CuIn4O3 [Pmmn]
functional: ML-r2SCAN+rVV10
cohesive energy per atom: 4.02 eV atom⁻¹

V2Cu6AgO12 [P2/m]
functional: ML-r²SCAN
site magnetic moment (max.): 0.55 μB